## Au6PdSc (C2/m, no. 12)
ML-r²SCAN results
net spin moment: 0.000 Bohr magnetons per atom

## AcMgO(AsO4) (P-1)
ML-r2SCAN + spin-orbit coupling results
SOC-corrected r2SCAN band gap: 3.95 eV

## Sn2MnCaSe6 (C2/c, no. 15)
ML-r²SCAN results
c_v at 298 K: 0.298 J/(g K)

## FeSi4As4 (P1)
ML-GW (G₀W₀@r2SCAN) results
estimated band gap including spin-orbit coupling: 1.41 eV

## NiIn4La2P8O22 (C2/m, no. 12)
ML-r2SCAN shifted to the HSE06 gap results
direct absorption coefficient at 589 nm: 0.0 per μm

## Ga3Al3Ti6Li2Si4 (P-62m, no. 189)
ML-r²SCAN results
longitudinal sound velocity v_L: 7.07 km s⁻¹

## BaCa2Bi2 (P-3m1)
ML-r2SCAN+rVV10 results
vibrational energy at 0 K: 19.1 meV/atom

## Be2AlO4H (Pbca, no. 61)
ML-r2SCAN, of the electrons alone, at long wavelengths results
birefringence Δn: 0.023